# Surrogate-model predictions for materials that may not exist

ML-r2SCAN+rVV10 with HSE06 band edges run on Fd-3m Ca2Ta2O7(110) on I-42d CuBS2(101) finished: valence offset (film less substrate) = -1.1 eV
ML-r2SCAN+rVV10 with HSE06 band edges run on trigonal Nd2O3(0001) on hexagonal MoSe2(0001), fit 2 (remark: 4f levels left out) finished: valence offset (film less substrate) = -1.4 eV
ML-r2SCAN+rVV10 with HSE06 band edges run on rhombohedral ScAlCO(01-12) on tetragonal Cu2ZnSnS4(100) finished: valence offset (film less substrate) = 0.6 eV
ML-r2SCAN+rVV10 with HSE06 band edges run on Pnnm InS(010) on Fd-3m Si(100) finished: valence offset (film less substrate) = -0.5 eV
ML-r2SCAN+rVV10 with HSE06 band edges run on orthorhombic YScO3(001) on monoclinic PbTi3O7(100) finished: valence offset (film less substrate) = -0.4 eV
ML-r2SCAN+rVV10 with HSE06 band edges run on hexagonal NaO(0001) on rhombohedral MgAl2Se4(0001) finished: valence offset (film less substrate) = 0.4 eV
ML-r2SCAN+rVV10 with HSE06 band edges run on cubic CaS(100) on cubic YPtSb(100) finished: valence offset (film less substrate) = -2.9 eV
ML-r2SCAN+rVV10 with HSE06 band edges run on Fd-3m MgRh2O4(100) on Fddd SrN6(011) finished: valence offset (film less substrate) = 1.0 eV
ML-r2SCAN+rVV10 with HSE06 band edges run on trigonal Mg3Sb2(10-11) on cubic La2O3(110) finished: valence offset (film less substrate) = 3.5 eV
ML-r2SCAN+rVV10 with HSE06 band edges run on I4/mmm Sm2O2Te(101) on F-43m CdS(100), fit 2 (remark: 4f levels left out) finished: valence offset (film less substrate) = 1.2 eV
ML-r2SCAN+rVV10 with HSE06 band edges run on Fm-3m NaH(100) on F-43m ScP(110) finished: valence offset (film less substrate) = -1.4 eV
ML-r2SCAN+rVV10 with HSE06 band edges run on Fm-3m RbI(100) on P63/mmc SrIn2P2(0001) finished: valence offset (film less substrate) = -2.8 eV
ML-r2SCAN+rVV10 with HSE06 band edges run on Pmc21 AlGaN2(110) [wurtzite (10-10)] on P63/mmc MoSe2(0001) finished: valence offset (film less substrate) = -1.2 eV
ML-r2SCAN+rVV10 with HSE06 band edges run on rhombohedral SrCeN2(10-14) on rhombohedral B6O(0001) finished: valence offset (film less substrate) = 1.1 eV
ML-r2SCAN+rVV10 with HSE06 band edges run on Fm-3m NaCl(100) on I4/mmm Ba2ZnN2(001) finished: valence offset (film less substrate) = -4.0 eV
ML-r2SCAN+rVV10 with HSE06 band edges run on cubic InP(110) on monoclinic MnPS3(001) finished: valence offset (film less substrate) = 1.3 eV
ML-r2SCAN+rVV10 with HSE06 band edges run on F-43m CdTe(110) on Fm-3m Rb2O(110) finished: valence offset (film less substrate) = -0.2 eV
ML-r2SCAN+rVV10 with HSE06 band edges run on cubic BaF2(111) on orthorhombic LaInO3(110), fit 2 finished: valence offset (film less substrate) = -3.1 eV
ML-r2SCAN+rVV10 with HSE06 band edges run on tetragonal CaGeN2(001) on tetragonal CuGaS2(101) finished: valence offset (film less substrate) = -0.7 eV
ML-r2SCAN+rVV10 with HSE06 band edges run on rhombohedral RbIO3(11-20) on rhombohedral Sb2Te2Se(0001) finished: valence offset (film less substrate) = -2.0 eV
ML-r2SCAN+rVV10 with HSE06 band edges run on hexagonal BN(0001) on rhombohedral AgScO2(01-12) finished: valence offset (film less substrate) = -0.7 eV
ML-r2SCAN+rVV10 with HSE06 band edges run on cubic CdSe(110) on tetragonal BaTiO3(110) finished: valence offset (film less substrate) = 1.7 eV
ML-r2SCAN+rVV10 with HSE06 band edges run on orthorhombic BaZnF4(010) on cubic Cu2O(111) finished: valence offset (film less substrate) = -4.3 eV
ML-r2SCAN+rVV10 with HSE06 band edges run on tetragonal BaSrTi2O6(110) [perovskite (100)] on cubic SrF2(111), fit 3 finished: valence offset (film less substrate) = 3.0 eV
ML-r2SCAN+rVV10 with HSE06 band edges run on trigonal ZrS2(0001) on monoclinic In6S7(001) finished: valence offset (film less substrate) = -1.2 eV
ML-r2SCAN+rVV10 with HSE06 band edges run on orthorhombic MoO3(100) on orthorhombic Cu2HgSiS4(110) finished: valence offset (film less substrate) = -2.4 eV
ML-r2SCAN+rVV10 with HSE06 band edges run on orthorhombic Al4CO4(110) on orthorhombic Ag2GeO3(010), fit 2 finished: valence offset (film less substrate) = -0.7 eV
ML-r2SCAN+rVV10 with HSE06 band edges run on hexagonal WS2(0001) on orthorhombic Ca2Ge(001) finished: valence offset (film less substrate) = -1.1 eV
ML-r2SCAN+rVV10 with HSE06 band edges run on tetragonal MgTa2O6(100) on cubic KH(100) finished: valence offset (film less substrate) = -3.5 eV
ML-r2SCAN+rVV10 with HSE06 band edges run on hexagonal GaS(0001) on cubic PbTiO3(110) finished: valence offset (film less substrate) = 0.2 eV
ML-r2SCAN+rVV10 with HSE06 band edges run on cubic NaBr(100) on cubic ScF3(110), fit 2 finished: valence offset (film less substrate) = 3.9 eV
ML-r2SCAN+rVV10 with HSE06 band edges run on cubic BaF2(110) on cubic YN(100) finished: valence offset (film less substrate) = -5.7 eV